Estimates, from a fitted model

Columns: ML-estimated static dielectric constant; ML-estimated fundamental band gap [electronvolts]; ML-estimated Debye temperature [K]; ML-estimated volume per atom [Å³]
Sr2TbNbO6 | 29, 3.8, 442, 14.19
YTiNbO6 | 25, 3.6, 522, 11.96
SrCuO3 | 28, 0.80, 427, 11.87
CoTeNbS6 | 14, 1.2, 260, 21.0
Sr5Ta3.7Nb0.3O15 | 35, 4.3, 387, 13.37
ZnH2P2O7 | 6.7, 6.9, 439, 10.57
Rb0.9Cs0.1I | 5.0, 5.8, 109, 49.5
SrHfP2O8 | 9, 6.5, 429, 13.40
Sr2CoSi0.8Ge1.2O7 | 9, 3.5, 418, 14.23
Sr2HoPCe0.0153Nd0.0027O6.036 | 15, 5.8, 463, 13.31
SnS0.96Se0.04 | 31, 1.1, 222, 24.5
CsF0.2H0.8 | 9, 4.3, 137, 31.8
CeSeO4 | 11, 3.2, 357, 14.47
K2CeAs2O8 | 9, 2.7, 323, 16.20
Ag0.94Na0.06GaO2 | 11, 2.9, 355, 12.37
YbCr0.5Sc0.5O3 | 18, 2.8, 475, 11.46
Li5TeO14 (P2_1/c) | 8, 3.2, 477, 10.22
Pr1.1Bi0.9Ru2O6.94 | 27, 0.26, 398, 12.51
Zn2Ga2O5 | 10, 3.8, 474, 11.08
TiAs2S7 | 17, 1.4, 234, 22.8
LaMn2TaO6 | 28, 2.8, 407, 12.49
Y2SiSO8 | 9, 7.5, 535, 11.67
Tl3NbS4 | 20, 2.2, 132, 27.9
Ba6MnCo3Si6O23 | 9, 3.2, 404, 14.87